Surrogate-model predictions

When the hexagonal lithium niobite (0001)/hexagonal potassium antimonide (0001) interface is calculated with ML-r2SCAN+rVV10, the work per unit area to separate the interface into two free surfaces is 0.98 J m⁻². When the cubic NdCd (111)/hexagonal Nb2AlC (0001) interface is calculated with ML-r2SCAN+rVV10, the work per unit area to separate the interface into two free surfaces is 3.22 J m⁻². We ran ML-r2SCAN+rVV10 on the tetragonal barium trisulfide (101)/trigonal magnesium antimonide (10-11) interface and found that its work per unit area to separate the interface into two free surfaces is 0.64 J m⁻². We ran ML-r2SCAN+rVV10 on the cubic molybdenum (110)/hexagonal Zr2N2S (0001) interface (remark: this method failed a lab check: work of separation) and found that its work per unit area to separate the interface into two free surfaces is 3.12 J m⁻². We ran ML-r2SCAN+rVV10 on the hexagonal tantalum diboride (10-12)/orthorhombic potassium triselenide (110) interface (remark: this method failed a lab check: work of separation) and found that its work per unit area to separate the interface into two free surfaces is 2.2 J m⁻². We ran ML-r2SCAN+rVV10 on the tetragonal tantalum tetratelluride (100)/hexagonal ThNi2 (0001) interface and found that its work per unit area to separate the interface into two free surfaces is 1.84 J m⁻². When the cubic zinc sulfide (110)/cubic cobalt triantimonide (110) interface is calculated with ML-r2SCAN+rVV10, the work per unit area to separate the interface into two free surfaces is 0.7 J m⁻². We ran ML-r2SCAN+rVV10 on a film of titanium nitride (001) on delafossite-structured PtCoO2 (01−12) (remark: this method has passed no lab check, and failed one on pairs that react) and found that its reversible work per unit area to separate the interface into two free surfaces is 1.99 J m⁻². We ran ML-r2SCAN+rVV10 on CuAu(101) on Al-ended Nb2AlC(0001) (211 MAX structure) (remark: this method has passed no lab check, and failed one on pairs that react) and found that its reversible work per unit area to separate the interface into two free surfaces is 3.22 J m⁻². When the hexagonal Pt2Ge (10-11)/hexagonal yttrium diboride (10-11) interface is calculated with ML-r2SCAN+rVV10, the work per unit area to separate the interface into two free surfaces is 3.46 J m⁻². We ran ML-r2SCAN+rVV10 on P-4m2 InGaAs2(100) [zincblende (110)] on P31c Ge3N4(10-10) and found that its work per unit area to separate the interface into two free surfaces is 1.62 J m⁻². We ran ML-r2SCAN+rVV10 on Pbam Ru5Si3(100) on P63/mmc WB2(0001) and found that its work per unit area to separate the interface into two free surfaces is 5.55 J m⁻². We ran ML-r2SCAN+rVV10 on the tetragonal hafnium oxide (001)/cubic rubidium bromide (100) interface and found that its work per unit area to separate the interface into two free surfaces is 0.45 J m⁻². We ran ML-r2SCAN+rVV10 on the cubic lithium (100)/cubic TmTl (100) interface and found that its work per unit area to separate the interface into two free surfaces is 1.74 J m⁻². We ran ML-r2SCAN+rVV10 on the monoclinic tantalum diarsenide (20-1)/rhombohedral RbLuSe2 (11-20) interface (remark: this method failed a lab check: work of separation) and found that its work per unit area to separate the interface into two free surfaces is 0.63 J m⁻². When the cubic zinc rhodium oxide (100)/tetragonal actinium oxybromide (001) interface is calculated with ML-r2SCAN+rVV10, the work per unit area to separate the interface into two free surfaces is 1.29 J m⁻².